Estimates for ideal, clean interfaces

[ML-estimated r2SCAN+rVV10] Fd-3m TiW(100) [bcc (100)] on P42/mnm NiF2(100) (remark: this method failed a lab check: work of separation): work of interfacial separation = 1.51 J/m^2
[ML-estimated r2SCAN+rVV10] cubic Mo₃Si(100)/cubic NaCl(100) junction (remark: this method failed a lab check: work of separation): work of interfacial separation = 0.62 J/m^2
[ML-estimated r2SCAN+rVV10] cubic HoTl(100)/tetragonal MnIr(110) junction: work of interfacial separation = 3.84 J/m^2
[ML-estimated r2SCAN+rVV10] tetragonal Nb₄O₅(100)/monoclinic PrCuS₂(001) junction (remark: this method failed a lab check: work of separation): work of interfacial separation = 2.08 J/m^2
[ML-estimated r2SCAN+rVV10] R-3m Ti8C5(01-12) on Pm-3m LaPd3(100): work of interfacial separation = 3.97 J/m^2
[ML-estimated r2SCAN+rVV10] P63mc GaN(11-20) on Pnma K2SO4(100): work of interfacial separation = 0.58 J/m^2
[ML-estimated r2SCAN+rVV10] film of Ir(111) on Ni₂Si(101) (remark: this method has passed no lab check, and failed one on pairs that react): work of separation (WoS) = 4.64 J/m^2
[ML-estimated r2SCAN+rVV10] film of Ir(001) on Ta-terminated ε-TaN-structured TaN(0001) (remark: this method has passed no lab check, and failed one on pairs that react): work of separation (WoS) = 7.17 J/m^2
[ML-estimated r2SCAN+rVV10] β-Mo₂N(001)/rhombohedral Ni₃Se₂(10-11) junction: work of interfacial separation = 2.4 J/m^2
[ML-estimated r2SCAN+rVV10] P42/mnm SnO2(101) on I-42d CuBSe2(110): work of interfacial separation = 1.15 J/m^2
[ML-estimated r2SCAN+rVV10] P21212 Pd7Se4(010) on I41/amd TiO2(101) (remark: this method failed a lab check: work of separation): work of interfacial separation = 0.73 J/m^2
[ML-estimated r2SCAN+rVV10] Pm-3m HoTl(100) on R-3m Bi2Te2S(0001) (remark: this method failed a lab check: work of separation): work of interfacial separation = 2.05 J/m^2